Estimates, from a fitted model

ML-estimated volume per atom [Å³/atom]
PSbU | 22.8
Np2Pt3O8 | 13.21
UCr3Te7H3O26 | 12.92
UGa4Os | 17.70
RbUSeO6F | 17.19
Cs5ThP3Se12 | 34.6
KTh3CdS3N3 (P21/c) | 20.9
Cs5ThP3O12 | 19.10
Th2Pt | 26.9
PuSrCl6 | 27.8
K2SeU2O9 (Cc) | 16.84
AgBO5U | 13.74
ThHo | 32.1
Ho2UO6 | 13.50
Np2Bi3 | 29.7
KUSeO6F | 16.36
SrNpCuSe3 | 24.6
KThAg0.06Cu0.94S3 | 24.8
NpSiW | 18.34
UNiC6O14 | 14.29
Th6Tl7 | 28.5
USiSn | 22.2
NpFe0.4Mn1.6 (Fd-3m) | 15.89
Th2Co17 | 13.28